Properties predicted by machine learning for real and hypothetical materials

Calculations on hexagonal lanthanum rhodium palladium silicide (La$_{2}$RhPd$_{3}$Si$_{4}$) [P6mm] with ML-DFT (r2SCAN) yield a bulk modulus B of 132 GPa.

Calculations on the junction between BaSn$_{0.25}$Ti$_{0.75}$O$_{3}$ and K$_{0.5}$Na$_{0.5}$TaO$_{3}$ (substrate: BaZr$_{0.25}$Ti$_{0.75}$O$_{3}$(001)) with an ML model of a dielectric-dependent hybrid + spin-orbit coupling (remark: this method failed a lab check) yield a conduction band offset ΔE$_{c}$ (positive if lower in BaSn$_{0.25}$Ti$_{0.75}$O$_{3}$) of 0.3 eV.